Machine-learning estimates, not calculations

At the ML-r2SCAN+rVV10 level, Zr5Si3(0001) (P6_3/mcm) deposited on V2AlC(0001) (P6_3/mmc) shows a work of separation (WoS) of 4.55 J/m^2. According to ML-r2SCAN+rVV10, Ce(111)/LaAlO3(11−20) (rhombohedral perovskite type) (remark: this method failed a lab check: a work of adhesion's change between two substrates) has an interfacial cleavage energy of 1.85 J/m^2. According to ML-r2SCAN+rVV10, PtGe(001) (Pnma) deposited on NiB(010) (Cmcm) has a work of separation (WoS) of 2.25 J/m^2. At the ML-r2SCAN+rVV10 level, P212121 Ag2SiO3(001) on F-43m BP(100) shows a work of separation (WoS) of 2.22 J/m^2. At the ML-r2SCAN+rVV10 level, ZrSi(001) (Cmcm) deposited on WN(0001) (P-6m2) shows a work of separation (WoS) of 4.88 J/m^2. According to ML-r2SCAN+rVV10, YZn(100) (Pm-3m) deposited on ZnTiO3(0001) (R-3) (remark: this method failed a lab check: work of separation) has a work of separation (WoS) of 2.75 J/m^2. According to ML-r2SCAN+rVV10, CuGaO2(01-12) (R-3m) deposited on ZnRh2O4(100) (Fd-3m) has a work of separation (WoS) of 1.42 J/m^2. According to ML-r2SCAN+rVV10, Ca4As2O(001) (I4/mmm) deposited on ZnSe2(100) (Pa-3) has a work of separation (WoS) of 1.57 J/m^2. At the ML-r2SCAN+rVV10 level, Pm-3m PbTiO3(100) on P-3m1 MgBr2(0001) shows a work of separation (WoS) of 0.35 J/m^2. At the ML-r2SCAN+rVV10 level, Mo3B2(201) (P4/mbm) deposited on GdSb(100) (Fm-3m) shows a work of separation (WoS) of 2.52 J/m^2. According to ML-r2SCAN+rVV10, NiB(010) (Cmcm) deposited on LaNi2(110) (Fd-3m) has a work of separation (WoS) of 3.34 J/m^2. According to ML-r2SCAN+rVV10, Ga2O3(10-11) (R-3c) deposited on BaTiF6(01-12) (R-3m) has a work of separation (WoS) of 0.72 J/m^2. At the ML-r2SCAN+rVV10 level, Cr2AlC(0001) (P6_3/mmc) deposited on RbSmS2(10-14) (R-3m) (remark: this method failed a lab check: work of separation) shows a work of separation (WoS) of 1.89 J/m^2. According to ML-r2SCAN+rVV10, TiC(100) (Fm-3m) deposited on CaBr2(010) (Pnnm) (remark: this method failed a lab check: work of separation) has a work of separation (WoS) of 0.29 J/m^2. At the ML-r2SCAN+rVV10 level, MoN(10-10) (P6_3mc) deposited on MgBe2N2(10-11) (P-3m1) (remark: this method failed a lab check: work of separation) shows a work of separation (WoS) of 1.39 J/m^2. According to ML-r2SCAN+rVV10, Ta2Ni(101) (I4/mcm) deposited on Cr3C(001) (Pnma) has a work of separation (WoS) of 5.56 J/m^2. At the ML-r2SCAN+rVV10 level, P4/mbm Hf3Ge2(110) on Cmcm CsCuO(100) (remark: this method failed a lab check: work of separation) shows a work of separation (WoS) of 1.71 J/m^2. At the ML-r2SCAN+rVV10 level, BaAg5(11-21) (P6/mmm) deposited on ZnS(110) (F-43m) (remark: this method failed a lab check: work of separation) shows a work of separation (WoS) of 0.9 J/m^2. At the ML-r2SCAN+rVV10 level, Ga2O3(0001) (R-3c) deposited on ZnPdF6(0001) (R-3) shows a work of separation (WoS) of 1.77 J/m^2. At the ML-r2SCAN+rVV10 level, P63/mmc Dy(0001) on R-3m RbYS2(0001) (remark: this method failed a lab check: work of separation) shows a work of separation (WoS) of 0.65 J/m^2. According to ML-r2SCAN+rVV10, Pm-3m PbTiO3(100) on C2/c NdB3O6(10-1) has a work of separation (WoS) of 1.14 J/m^2. According to ML-r2SCAN+rVV10, K2PtS2(001) (Immm) deposited on SnO2(100) (P4_2/mnm) has a work of separation (WoS) of 0.61 J/m^2. At the ML-r2SCAN+rVV10 level, Pmn21 Ag3PS4(010) on P-3m1 Sm2O2S(0001) shows a work of separation (WoS) of 0.59 J/m^2. At the ML-r2SCAN+rVV10 level, Ce(001)/Sn-terminated Zr2SnC(0001) (211 MAX type) (remark: this method has passed no lab check, and failed one on pairs that react) shows an interfacial cleavage energy of 2.92 J/m^2.